Estimated by a model fitted to DFT

crystal	space group	case	functional	long-range migration barrier [eV]
LaAlO3	R-3c	Ga_int, q = +1, rhombohedral	surrogate r2SCAN	1.19